Crystal & Method & Remark & Valence band step from the second layer to the first layer [eV] \\
\hline
GaSb$_{0.5}$As$_{0.5}$/Al$_{0.75}$In$_{0.25}$As heterojunction grown on GaSb(001) & ML-HSE06 + SOC & this method failed a lab check & 0.6 \\
Ga$_{0.9375}$In$_{0.0625}$As/AlP heterojunction grown on GaAs(001) & ML-HSE06 + SOC & this method failed a lab check & 1.0 \\
InP$_{0.4375}$As$_{0.5625}$/AlSb$_{0.3125}$As$_{0.6875}$ heterojunction grown on ZnTe(001) & ML-HSE06 + SOC & this method failed a lab check & -0.1 \\
In$_{0.6875}$Al$_{0.3125}$As$_{0.8125}$P$_{0.1875}$/In$_{0.1875}$Al$_{0.25}$Ga$_{0.5625}$Sb heterojunction grown on In$_{0.55}$Ga$_{0.45}$As(110) & ML-HSE06 + SOC & this method failed a lab check & -1.1 \\
Ga$_{0.9375}$Al$_{0.0625}$P/Hg$_{0.1875}$Zn$_{0.375}$Mg$_{0.4375}$S heterojunction grown on GaAs(001) & ML-HSE06 + SOC & this method failed a lab check & 1.3 \\
Ga$_{0.4375}$In$_{0.5625}$As/Hg$_{0.0625}$Mg$_{0.9375}$S$_{0.8125}$Te$_{0.1875}$ heterojunction grown on ZnSe$_{0.5625}$Te$_{0.4375}$(001) & ML-HSE06 + SOC & this method failed a lab check & 1.4 \\
GaP$_{0.75}$As$_{0.25}$/AlAs heterojunction grown on Zn$_{0.875}$Cd$_{0.125}$Se(001) & ML-HSE06 + SOC & this method failed a lab check & 0.4 \\
In$_{0.1875}$Al$_{0.625}$Ga$_{0.1875}$As$_{0.375}$P$_{0.625}$/AlAs heterojunction grown on InAs(001) & ML-HSE06 + SOC & this method failed a lab check & 0.0 \\
In$_{0.8125}$Al$_{0.125}$Ga$_{0.0625}$As/InP$_{0.1875}$As$_{0.8125}$ heterojunction grown on InAs(110) & ML-HSE06 + SOC & this method failed a lab check & 0.0 \\
Ga$_{0.4375}$In$_{0.5625}$As/Al$_{0.5}$In$_{0.5}$As heterojunction grown on InP(110) & ML-HSE06 + SOC & this method failed a lab check & 0.3 \\
In$_{0.25}$Al$_{0.375}$Ga$_{0.375}$P/In$_{0.3125}$Al$_{0.25}$Ga$_{0.4375}$P heterojunction grown on GaAs(001) & ML-HSE06 + SOC & this method failed a lab check & 0.0 \\
InAs/In$_{0.6875}$Ga$_{0.3125}$As$_{0.5625}$P$_{0.4375}$ heterojunction grown on GaSb(001) & ML-HSE06 + SOC & this method failed a lab check & 0.0 \\
Sn$_{0.125}$Ge$_{0.875}$/Si$_{0.09375}$Ge$_{0.84375}$Sn$_{0.0625}$ heterojunction grown on Si(001) & ML-HSE06 + SOC & this method failed a lab check & 0.2 \\
InP/Al0.625Ga0.375As0.375Sb0.625 on In0.875Al0.125As(001) & ML-HSE06 + SOC & this method failed a lab check & -0.5 \\
Ge$_{0.5625}$Si$_{0.4375}$/Ge$_{0.21875}$Si$_{0.78125}$ heterojunction grown on In$_{0.1875}$Ga$_{0.8125}$P(001) & ML-HSE06 + SOC & this method failed a lab check & 0.3 \\
Ga$_{0.8125}$In$_{0.1875}$N/Mg$_{0.1875}$Cd$_{0.0625}$Zn$_{0.75}$O heterojunction grown on Mg$_{0.1875}$Zn$_{0.8125}$O(0001) & ML-HSE06 + SOC & this method failed a lab check & 0.2 \\
Ga$_{0.9375}$Al$_{0.0625}$As/Zn$_{0.6875}$Mg$_{0.3125}$S$_{0.5}$Se$_{0.5}$ heterojunction grown on GaAs(001) & ML-HSE06 + SOC & this method failed a lab check & 1.4 \\
In0.3125Ga0.6875As/InAs0.625P0.375 on In0.25Al0.75As0.5Sb0.5(001) & ML-HSE06 + SOC & this method failed a lab check & 0.3 \\
MgTe$_{0.5625}$S$_{0.4375}$/Al$_{0.625}$Ga$_{0.375}$As$_{0.5}$Sb$_{0.5}$ heterojunction grown on InAs(110) & ML-HSE06 + SOC & this method failed a lab check & -1.4 \\
Ga$_{0.1875}$Al$_{0.8125}$Sb/InSb heterojunction grown on InAs(001) & ML-HSE06 + SOC & this method failed a lab check & -0.6 \\
In$_{0.1875}$Ga$_{0.8125}$As$_{0.3125}$Sb$_{0.6875}$/In$_{0.125}$Al$_{0.5}$Ga$_{0.375}$As$_{0.25}$Sb$_{0.75}$ heterojunction grown on GaSb(001) & ML-HSE06 + SOC & this method failed a lab check & 0.2 \\
GaAs/Al$_{0.6875}$In$_{0.3125}$As heterojunction grown on AlP(110) & ML-HSE06 + SOC & this method failed a lab check & 0.2 \\
AlP/MgS heterojunction grown on GaAs(001) & ML-HSE06 + SOC & this method failed a lab check & 1.9 \\
In$_{0.125}$Al$_{0.625}$Ga$_{0.25}$N/Ga$_{0.875}$Al$_{0.125}$N heterojunction grown on GaN(0001) & ML-HSE06 + SOC & this method failed a lab check & -0.2 \\
Ge$_{0.90625}$Si$_{0.09375}$/Sn$_{0.0625}$Ge$_{0.9375}$ heterojunction grown on Si(001) & ML-HSE06 + SOC & this method failed a lab check & -0.2 \\
Hg$_{0.4375}$Cd$_{0.5625}$S$_{0.375}$Se$_{0.625}$/ZnSe heterojunction grown on GaAs(001) & ML-HSE06 + SOC & this method failed a lab check & 0.3 \\
AlSb$_{0.6875}$As$_{0.3125}$/CdSe$_{0.375}$S$_{0.625}$ heterojunction grown on InP(001) & ML-HSE06 + SOC & this method failed a lab check & 1.4 \\
AlP/Ga$_{0.25}$In$_{0.75}$As heterojunction grown on GaAs(001) & ML-HSE06 + SOC & this method failed a lab check & -1.1 \\
In0.5Ga0.5As0.25P0.75/Al0.6875Ga0.3125As0.625Sb0.375 on GaAs(001) & ML-HSE06 + SOC & this method failed a lab check & -0.5 \\
Al$_{0.3125}$In$_{0.6875}$Sb/GaSb heterojunction grown on GaSb(001) & ML-HSE06 + SOC & this method failed a lab check & 0.1 \\
Ga$_{0.8125}$Al$_{0.1875}$As/In$_{0.75}$Ga$_{0.25}$As$_{0.125}$P$_{0.875}$ heterojunction grown on GaAs(001) & ML-HSE06 + SOC & this method failed a lab check & 0.2 \\
Hg$_{0.5625}$Mg$_{0.4375}$S$_{0.5625}$Te$_{0.4375}$/Al$_{0.1875}$In$_{0.8125}$As heterojunction grown on GaAs(110) & ML-HSE06 + SOC & this method failed a lab check & -0.3 \\